{"compound": "amorphous Se-As-Al (30 at.% As and 6 at.% Al, balance Se)", "method": "an ML model of a learned potential", "volumetric mass density [g/cc]": 4.18}
{"compound": "(0001) indium oxide surface", "space_group": "R-3c", "system": "from the bulk band edges", "method": "ML-HSE", "ionisation energy [eV]": 7.34}
{"compound": "Fe3O4(100) on top of K2PtCl4(100)", "method": "ML-r2SCAN+rVV10 with HSE06 band edges", "remark": "this method failed a lab check", "electron injection barrier [eV]": 0.92}
{"compound": "(001) Hf2Sb surface", "space_group": "I4/mmm", "method": "ML-RPBE", "hydrogen adsorption energy calculated with the RPBE functional [eV]": -0.04}
{"compound": "amorphous Te-W-Se (32 at.% W and 13 at.% Se, balance Te)", "method": "ML-r²SCAN", "remark": "a learned potential made the glass", "static dielectric constant": 17.6}
{"compound": "Y5Bi4Pd4Au6", "space_group": "Pm", "method": "ML-HSE", "estimated E_gap [eV]": 0.00}
{"compound": "AlHS2", "space_group": "P4/nmm", "method": "ML-r²SCAN", "estimated E_gap [eV]": 2.52}
{"compound": "(10-10) Nd2Al4Te7S2 surface", "space_group": "P321", "system": "from the bulk band edges", "method": "ML-HSE", "remark": "4f levels left out", "ionisation energy [eV]": 6.05}
{"compound": "LiF(100) on a Cu2CdSiTe4(001) substrate", "method": "ML-r2SCAN+rVV10 with HSE06 band edges", "ΔEv (LiF relative to Cu2CdSiTe4) [eV]": -5.21}
{"compound": "Sc2Ti5O13", "space_group": "Cmcm", "system": "Ti vacancy (V_{Ti}), at the chemical potential limit most favorable to the defect", "method": "ML-r2SCAN with HSE06 band edges", "remark": "further charges may be stable", "E_form (EF at midgap) [eV]": 4.45}
{"compound": "interface of ZnCdTe (Zn fraction 0.0625) with CdMgTe (Cd fraction 0.8125), coherently strained to (110)-oriented CdTe", "method": "ML-HSE06+SOC", "remark": "this method failed a lab check", "ΔEc (Cd0.8125Mg0.1875Te relative to Zn0.0625Cd0.9375Te) [eV]": 0.15}
{"compound": "La5Sb3P", "space_group": "P63/mcm", "method": "ML-r²SCAN", "intraband plasma frequency [eV]": 1.96}
{"compound": "amorphous boron gallium germanium oxide (Ga/(B+Ga+Ge) = 0.19, Ge/(B+Ga+Ge) = 0.11)", "method": "ML-r2SCAN+rVV10", "remark": "a learned potential made the glass", "volumetric mass density [g/cc]": 2.65}
{"compound": "amorphous tellurium tantalum aluminum silicon oxide (Ta/(Te+Ta+Al+Si) = 0.13, Al/(Te+Ta+Al+Si) = 0.11, Si/(Te+Ta+Al+Si) = 0.08)", "method": "ML-r2SCAN+rVV10", "remark": "a learned potential made the glass", "E [GPa]": 54}
{"compound": "Al2NP", "space_group": "P-4m2", "method": "ML-r2SCAN+rVV10", "effective mass of holes [m_e]": 0.68}
{"compound": "interface of GaAsSb (Sb fraction 0.8125) with InGaSb (In fraction 0.1875), coherently strained to (001)-oriented AlAs0.75Sb0.25", "method": "ML-HSE06+SOC", "remark": "this method failed a lab check", "ΔEv (GaAs0.1875Sb0.8125 relative to In0.1875Ga0.8125Sb) [eV]": -0.24}
{"compound": "amorphous SiAlBON (24.8 at.% Si, 11.1 at.% Al, 2.3 at.% B, 46.4 at.% O and 15.5 at.% N)", "method": "ML-r2SCAN+rVV10", "remark": "a learned potential made the glass", "volumetric mass density [g/cc]": 2.63}
{"compound": "amorphous Si46B23P18Zn13 oxide", "method": "ML-r2SCAN+rVV10", "remark": "a learned potential made the glass", "formation energy [eV atom⁻¹]": -2.61}
{"compound": "interface of Si with Zn0.3125Mg0.6875S0.625Se0.375, coherently strained to (001)-oriented ZnSe", "method": "ML-HSE06+SOC", "remark": "this method failed a lab check", "ΔEv (Si relative to Zn0.3125Mg0.6875S0.625Se0.375) [eV]": 1.72}
{"compound": "Ba2Ag2O5", "space_group": "Pna21", "method": "ML-r2SCAN+U", "ΔHf [eV atom⁻¹]": -1.49}
{"compound": "IrO2(100)/LaFeO3(001), lattice match 2", "method": "ML-r2SCAN+rVV10", "remark": "this method failed a lab check", "work of separation W_sep [J m⁻²]": 3.05}
{"compound": "CdGa30P30S", "space_group": "R3", "method": "ML-r²SCAN", "electron effective mass m* [m_e]": 0.36}
{"compound": "LaIr3Ga2", "space_group": "P6/mmm", "system": "(10-11) surface", "method": "ML-r²SCAN", "surface energy [J m⁻²]": 1.68}
{"compound": "Ag3Pb–ZrO2 interface", "method": "ML-r²SCAN", "remark": "a learned potential made the glass", "rigid work of separation [J m⁻²]": 0.37}